Surrogate-model predictions

P6/mmm AlB2(0001) on P63mc AlN(0001)B; ML-estimated r²SCAN+rVV10 (remark: this method failed a lab check: work of separation); interface separation energy: 3.2 J/m²
orthorhombic SrSn(111) on top of hcp Os(10-11); ML-estimated r²SCAN+rVV10; interface separation energy: 3 J/m²
hexagonal MgB2(0001) on top of trigonal ThCu2P2(0001); ML-estimated r²SCAN+rVV10 (remark: this method failed a lab check: work of separation); interface separation energy: 2.1 J/m²
P-62m Pd2Si(0001) on I41/amd NbBO4(100); ML-estimated r²SCAN+rVV10 (remark: this method failed a lab check: work of separation); interface separation energy: 1.2 J/m²
tetragonal PaAs2(001) on top of cubic LuRh2(100); ML-estimated r²SCAN+rVV10; interface separation energy: 2.8 J/m²
Fm-3m HoS(100) on I4/mmm WSi2(001); ML-estimated r²SCAN+rVV10; interface separation energy: 1.8 J/m²
Pm-3m ScRh3(110) on Pnma Sb2Se3(101); ML-estimated r²SCAN+rVV10 (remark: this method failed a lab check: work of separation); interface separation energy: 2.6 J/m²
Ag(111)/scheelite-type PbWO4(001) interface; ML-estimated r²SCAN+rVV10 (remark: this method failed a lab check: a work of adhesion's change between two substrates); work of interfacial separation per unit area: 0.6 J/m²
tetragonal MoO2(001) on top of cubic Sc4C3(100); ML-estimated r²SCAN+rVV10 (remark: this method failed a lab check: work of separation); interface separation energy: 3.4 J/m²
Hf(0001)/C49-type HfSi2(111) interface; ML-estimated r²SCAN+rVV10 (remark: this method has passed no lab check, and failed one on pairs that react); work of interfacial separation per unit area: 4.1 J/m²
β-Mo2N(001) on top of orthorhombic YSi(001); ML-estimated r²SCAN+rVV10; interface separation energy: 2.4 J/m²
Cr(110)/rutile-type MgF2(101) interface; ML-estimated r²SCAN+rVV10 (remark: this method failed a lab check: a work of adhesion's change between two substrates); work of interfacial separation per unit area: 0.7 J/m²
tetragonal BaO2(001) on top of tetragonal Ba2SnO4(001); ML-estimated r²SCAN+rVV10; interface separation energy: 0.5 J/m²
C49 ZrSi2(001) on top of hcp Os(0001); ML-estimated r²SCAN+rVV10; interface separation energy: 4.1 J/m²
tetragonal ZrSiS(001) on top of orthorhombic Ba2ZnSb2(010); ML-estimated r²SCAN+rVV10 (remark: this method failed a lab check: work of separation); interface separation energy: 0.6 J/m²
orthorhombic NiGe(101) on top of rhombohedral RbSmO2(10-14); ML-estimated r²SCAN+rVV10 (remark: this method failed a lab check: work of separation); interface separation energy: 1.3 J/m²